Machine-learning estimates, not calculations

ML-HSE06 gives the Sc_W-Sc_W pair in 2H-WS2 (P63/mmc) a binding energy associated with Sc_W(-1) + Sc_W(-1) + h⁺ → Sc_W–Sc_W(-1) of 0.04 eV. ML-predicted HSE06 predicts that F on O's site next to Sc on Zn's site in wurtzite ZnO has a binding energy in the neutral charge state of -0.66 eV. ML-predicted HSE06 gives a complex of Sn at a Si site and a Fe interstitial in diamond cubic Si a binding energy for Sn_Si(0) + Fe_i(0) → Sn_Si–Fe_i(0) of -0.01 eV. ML-HSE06 gives the first-neighbour pair formed by a single Sb atom replacing Al and an empty Al lattice site in wurtzite AlN a binding energy evaluated at mid-gap of 3.42 eV. ML-HSE06 gives N at an interstitial site immediately neighbouring the N_O substitutional defect in HfO2 (Pca21) a binding energy (positive if they attract) (N_O(0) + N_i(+2) → N_O–N_i(+2)) of 2.02 eV. ML-HSE06 predicts that the Hf_Ti-N_i pair in rutile TiO2 has a defect-pair binding energy for Hf_Ti(0) + N_i(-1) → Hf_Ti–N_i(-1) of 0.05 eV. ML-predicted HSE06 predicts that Sn on Zn's site next to interstitial Fe in zinc-blende ZnS has a binding energy for Sn_Zn(+1) + Fe_i(+1) → Sn_Zn–Fe_i(+2) of 0.14 eV. ML-predicted HSE06 predicts that the nearest-neighbour pair of Au at a site normally held by Ge and an interstitial O atom in SiGe, ordered as zinc blende (the real alloy is random) has a binding energy (positive if they attract) (Au_Ge(0) + O_i(0) → Au_Ge–O_i(0)) of 0.56 eV. ML-predicted HSE06 predicts that a nearest-neighbor pair of In replacing a Ge atom and B at a Ge site in quartz-type GeO2 has a binding energy (positive if they attract) (between neutral defects) of 1.26 eV. ML-HSE06 predicts that Y on the C sublattice next to an extra Be atom between lattice sites in diamond has a fixed-charge binding energy (q = +1) of 2.19 eV. ML-predicted HSE06 predicts that the first-neighbour pair formed by Si substituting for Sn and a vacancy on the O sublattice in rutile SnO2 (P42/mnm) has a binding energy (positive if they attract) (between neutral defects) of 0.13 eV. ML-estimated HSE06 predicts that the Ag_Si-As_O pair in α-quartz SiO2 has a stabilization energy of the pair in Ag_Si(0) + As_O(+1) → Ag_Si–As_O(+1) of 6.4 eV.